Estimated by a model fitted to DFT

## α-quartz silicon(IV) oxide, nearest-neighbor As_Si–Zn_Si pair
ML-DFT-HSE06 results
remark: shallow levels aren't counted
transition level above valence band (0/-1): 1.86 eV

## ferroelectric orthorhombic hafnium(IV) oxide, nearest-neighbor Na_Hf–v_Hf pair
ML-predicted DFT-HSE06 results
remark: shallow levels aren't counted
transition level above valence band (-1/-2): 1.76 eV

## 4H-carborundum [P6_3mc, hexagonal], nearest-neighbor F_Si–Re_C pair
ML-DFT-HSE06 results
remark: shallow levels aren't counted
transition level above valence band (+4/+3): 0.22 eV

## AlN (aluminium nitride), nearest-neighbor Fe_Al–Li_i pair
ML-predicted DFT-HSE06 results
remark: shallow levels aren't counted
transition level above valence band (+1/0): 2.45 eV